Approximate values: calculated results with some random noise added.

In the case of B incorporated on Al or Ga sites at the AlN/GaN(0001) heterojunction interface (incorporated dose: 2.85x10^14 at/cm2), the impurity segregation energy (interface minus bulk AlN) from approximate DFT-HSE06 is -0.1 eV.
What does approximate DFT-r2SCAN give for the impurity segregation energy (interface minus bulk AlN) of O in place of N at the interface of AlN on GaN(0001) (2.85×10¹⁴ per cm²)? about -0.50 eV.
Approximate DFT-r2SCAN puts the E(impurity at interface) − E(impurity in bulk Si) for Bi replacing Ge or Si at the interface between Ge and the Si(001) substrate (incorporated dose: 1.69x10^14 at/cm2) at 0.0 eV.
Approximate DFT-HSE06 | Zn incorporated on Ga or In sites at the In$_{0.5}$Ga$_{0.5}$As/InP(001) heterojunction interface (incorporated dose: 1.43x10^14 at/cm2) | impurity segregation energy (interface minus bulk In$_{0.5}$Ga$_{0.5}$As) | 0.1 eV
The E(impurity at interface) − E(impurity in bulk Ge) that approximate DFT-r2SCAN assigns to Ge on (001)-oriented Si$_{0.25}$Ge$_{0.75}$ with Mg occupying Ge or Si lattice sites at the interface (incorporated dose: 0.79x10^14 at/cm2) (remark: the alloy is an ordered stand-in) is about 0.1 eV.
Here the E(impurity at interface) − E(impurity in bulk Ge) for In in place of Ge or Si at the interface of Ge on Si(001) (1.69×10¹⁴ per cm²) is given by approximate DFT-HSE06 as about 0.05 eV.
With exchange and correlation described by approximate DFT-r2SCAN, the impurity segregation energy (interface minus bulk In$_{0.5}$Ga$_{0.5}$As) for Zn incorporated on Ga or In sites at the In$_{0.5}$Ga$_{0.5}$As/InP(001) heterojunction interface (incorporated dose: 1.43x10^14 at/cm2) is 0.01 eV.
What does approximate DFT-r2SCAN give for the E(impurity at interface) − E(impurity in bulk Ge) of Te_Ge at the GaAs/Ge(001) heterointerface (incorporated dose: 0.78x10^14 at/cm2)? about -0.24 eV.
In this work, the impurity segregation energy (interface minus bulk Al$_{0.25}$Ga$_{0.75}$As) for Al$_{0.25}$Ga$_{0.75}$As on (001) GaAs with O substitution for As at the interface (incorporated dose: 0.78x10^14 at/cm2) at the approximate DFT-r2SCAN level is about 0.0 eV.
We consider a substitutional S impurity (Ge or Si site) at the Si$_{0.5}$Ge$_{0.5}$-on-Si(001) interface (incorporated dose: 0.84x10^14 at/cm2) (remark: the alloy is an ordered stand-in), for which the approximate DFT-r2SCAN impurity segregation energy (interface minus bulk Si$_{0.5}$Ge$_{0.5}$) is -0.1 eV.
System: the fluorine interstitial at the interface between In$_{0.5}$Al$_{0.5}$As and the In$_{0.5}$Ga$_{0.5}$As(001) substrate (incorporated dose: 1.44x10^14 at/cm2); functional: approximate DFT-r2SCAN; impurity segregation energy (interface minus bulk In$_{0.5}$Ga$_{0.5}$As): about -0.70 eV.
